These calculated values have been blurred a little, so none is exact

[approximate HSE06] ZnTe in F-43m, vanadium migration by the interstitial mechanism, zinc-blende, charge 0, unpaired electrons: 3 (remark: The search reached its limit of time before it had tried every likely hop, so a lower path is likelier than usual; In r2SCAN, at the highest saddle, a mostly filled level lies 0.31 eV above the host's conduction edge, so with that method's gap the defect may not hold this charge there; If the spin changes on the way, to 5 unpaired electrons, the barrier in r2SCAN could be as low as 0.73 eV; If the spin changes on the way, to 5 unpaired electrons, the barrier in HSE06 could be as low as 0.82 eV): migration barrier (in all three dimensions) = 0.73 eV